Surrogate-model predictions

According to ML-estimated r2SCAN, mobile interstitial La [+3] in orthorhombic YF3 has a migration barrier of 2.02 eV.
At the ML-predicted r2SCAN level, Be hopping via vacancies in CoSi2 (Fm-3m) (fluorite-type, on Co's site, paired with a vacancy of Co) shows a rate-limiting migration barrier of 2.55 eV.
According to ML-r2SCAN, interstitial Ru in the +2 charge state in SiGe (ordered zinc-blende) has a migration barrier of 1.25 eV.
At the estimated r2SCAN level, interstitially diffusing As in charge state +3 in Cu2O (Pn-3m) (cuprite) shows a migration barrier of 1.04 eV.
According to estimated r2SCAN, Cr migration by the interstitial mechanism in GaN (P63mc) (wurtzite, charge +4) has a migration energy of 1.78 eV.
According to surrogate HSE06, Fe(i) [0] in TiO2 (anatase) has a migration barrier of 0.73 eV.
At the ML-r2SCAN level, the Sn_N-V_N pair in rock-salt TiN shows a migration energy of 4.07 eV.
According to ML-r2SCAN, migration of interstitial As in ZnO (P63mc) (wurtzite, charge -1) has an activation energy for migration of 1.04 eV.
According to ML-r2SCAN, the +3 state of the Nb_Si–V_Si complex in SiC (P63mc) (4H) has a migration barrier of 5.13 eV.
At the ML-estimated HSE06 level, I substituting O and migrating via a O vacancy carrying total charge -1 in monoclinic ZrO2 shows a rate-limiting migration barrier of 3.27 eV.
At the ML-r2SCAN level, vanadium hopping between interstitial positions in zinc blende InP (charge state +3) shows a migration barrier of 1.44 eV.
According to ML-r2SCAN, Sc on interstitial sites [+1] in LaAlO3 (R-3c) (rhombohedral) has a migration enthalpy of 1.42 eV.
At the estimated r2SCAN level, H atom at an interstitial site carrying total charge -1 in InGaAs2 (P-4m2) (ordered zinc-blende) shows a long-range migration barrier of 0.73 eV.
According to surrogate r2SCAN, the +1 state of diffusing Fe interstitials in zinc-blende ZnSe has a kinetic barrier to long-range diffusion of 0.33 eV.
At the ML-predicted HSE06 level, interstitial Mn in the +3 charge state in HfSiO4 (I41/amd) (zircon-type) shows a migration energy of 0.68 eV.
At the ML-r2SCAN level, diffusing W interstitials carrying total charge +4 in θ-Al2O3 shows an activation energy for migration of 1.88 eV.